Estimates, from a fitted model

# ML-estimated band gap [eV]; ML-estimated volume per atom [Å³]; ML-estimated Young's modulus [GPa]; ML-estimated high-frequency permittivity
ScAgGeS4 | 2.09 21 61 6.6
trigonal In2NiSe4 (space group P-3m1) | 0.96 25 44 8.5
Rb0.16Cs1.84ZnGe3S8 | 3.30 27 31 4.22
Ag2.31Ba6Sn4.69S16 | 1.99 27 48 5.4
KPb2Br5 | 3.47 31 21 4.66
HfGd2S5 | 1.54 20 110 8.5
NdTi2KO6 | 3.29 12.2 220 5.00
Cr7Mn2RbS13 | 1.11 18.7 90 8.0
cubic Te0.45PbSe0.35S0.19N0.01 (space group Fm-3m) | 0.34 30 63 23.7
Cs0.15Li0.85Br | 7.04 25 29 2.88
Si0.9In0.1Se | 1.75 25 39 7.7
Ba2MgMo0.08W0.92O6 | 3.32 13.3 200 4.22
La1.99Y0.01O3 | 5.49 17.0 120 4.21
Dy3Cr0.5Ga0.5S6 | 1.79 21 90 6.7
GaP3N3Cl9 | 4.37 25 16 3.00
Zn0.95Co0.05OP0.06 | 3.30 12.1 120 3.76